According to ML-r2SCAN+rVV10, a (110)-oriented Sn2K2S3 surface (C2/c) has an ionization energy of 3.97 eV. According to ML-r2SCAN+rVV10, the (001) surface of C17H15NO4 (P1) has an ionization energy of 5.32 eV. At the ML-DFT (r2SCAN) level, a (100)-oriented AlMg2NaSe4 surface (Pmn21) shows an ionization energy of 6.03 eV. At the ML-r2SCAN+rVV10 level, the (114) surface of In3AlP4 (P-4m2) shows an ionization energy of 5.56 eV. At the ML-DFT (r2SCAN) level, a (011)-oriented PaCuFrS3 surface (Pmc21) shows an ionization energy of 2.74 eV. At the ML-DFT (r2SCAN) level, the (011) surface of BaHfWO6 (Pc) shows an ionization energy of 6.15 eV. According to ML-DFT (r2SCAN), a (110)-oriented CrNpLi2RbS5 surface (Imma) has an ionization energy of 4.17 eV. At the ML-DFT (r2SCAN) level, a (001)-oriented LaO4P surface (Pmmn) shows an ionization energy of 7.23 eV. At the ML-DFT (r2SCAN) level, a (10-12)-oriented LuLi3As2 surface (P-3m1) shows an ionization energy of 3.88 eV. At the ML-r2SCAN+rVV10 level, a (0001)-oriented NbMgBr6 surface (P-31c) shows an ionization energy of 5.69 eV. At the ML-r2SCAN+rVV10 level, a (01-12)-oriented Al2KGeAs surface (P-3m1) shows an ionization energy of 3.45 eV. According to ML-r2SCAN+rVV10, a (10-11)-oriented Mo8Hg3S16 surface (P-3m1) has an ionization energy of 5.25 eV. According to ML-DFT (r2SCAN), the (110) surface of Sn2Ge4Se3O9 (C2/c) has an ionization energy of 6.62 eV. According to ML-r2SCAN+rVV10, a (01-11)-oriented Os2NiSe4Cl2 surface (P-3m1) has an ionization energy of 5.46 eV. According to ML-DFT (r2SCAN), a (311)-oriented AuBiRb2Cl6 surface (Fm-3m) has an ionization energy of 5.46 eV. At the ML-DFT (r2SCAN) level, the (001) surface of Co4Sc3Cr2Ge3O16 (P21) shows an ionization energy of 4.91 eV.